# Properties predicted by machine learning for real and hypothetical materials (not first-principles results)

Sc<sub>2</sub>Ni<sub>6</sub>Os<sub>5</sub>Ru<sub>5</sub> (R3m, #160), neutral Ni-site vacancy, Ni-rich / ML-DFT-r2SCAN / defect formation energy 1.5 eV
V (110)/Nb-terminated 211 MAX-structured Nb<sub>2</sub>AlC (0001) stack / ML-r2SCAN+rVV10 (remark: this method failed a lab check) / work of separation 5.1 J/m²
GaSr<sub>6</sub>Ca<sub>2</sub> (C2/m, #12) / ML-DFT-r2SCAN / plasma frequency 2.2 eV
Y<sub>3</sub>In<sub>2</sub>Fe<sub>5</sub>F<sub>25</sub> (C2/c, #15) / ML-r2SCAN+U / bulk modulus 69 GPa
amorphous Nb59Ni23Zr18 oxide / ML-DFT-r2SCAN (remark: a learned potential made the glass) / static dielectric constant 22
Cu (111)/In<sub>2</sub>O<sub>3</sub> (110) (bixbyite type) stack / ML-r2SCAN+rVV10 with HSE06 band edges / electron barrier 0.0 eV
NaTaO<sub>3</sub>–SrTiO<sub>3</sub> heterointerface (substrate: SrHf<sub>0.5</sub>Sn<sub>0.5</sub>O<sub>3</sub>(001)) / an ML model of a dielectric-dependent hybrid+SOC (remark: this method failed a lab check) / hole barrier from the first layer into the second -0.4 eV
Y<sub>4</sub>MnGe<sub>3</sub>O<sub>13</sub> (P6<sub>3</sub>, #173) / ML-r2SCAN+U / mean electron mass 0.5 electron masses
TmErAg<sub>2</sub>Se<sub>4</sub> (Cmm2, #35), Mg substituting for Tm / ML-r2SCAN with HSE06 band edges (remark: further charges may be stable; 4f levels left out) / transition level above valence band (0/-1) 0.0 eV
non-crystalline Ga<sub>10</sub>Ge<sub>41</sub>Te<sub>28</sub>S<sub>21</sub> (at.%) / ML-DFT-HSE06 (remark: a learned potential made the glass) / predicted gap without tail states 1.6 eV
I-42m Zr3GeO8(103) on P21/m In6S7(101), fit 2 / ML-r2SCAN+rVV10 (remark: this method failed a lab check) / work of separation 1.0 J/m²
ErPt2 on 3C-SiC(001) / ML-DFT-r2SCAN / interface energy 1.1 J/m²
Ta<sub>3</sub>Mo<sub>3</sub>C(30-2) (P2<sub>1</sub>/m, #11) / ML-RPBE / adsorption energy of O by RPBE -2.4 eV
Al<sub>3</sub>Mn(201) (P4/mmm, #123) / ML-DFT-r2SCAN / surface energy 1.2 J/m²
amorphous Zr0.9Ta0.1O2.05 on Si / ML-r2SCAN with hybrid band edges (remark: a learned potential made the glass; this method failed a lab check) / electron barrier 1.0 eV
SrSnO<sub>3</sub>–BiIn<sub>0.25</sub>Sc<sub>0.75</sub>O<sub>3</sub> heterointerface (substrate: CaZrO<sub>3</sub>(001)) / an ML model of a dielectric-dependent hybrid+SOC (remark: this method failed a lab check) / hole barrier from the first layer into the second -1.6 eV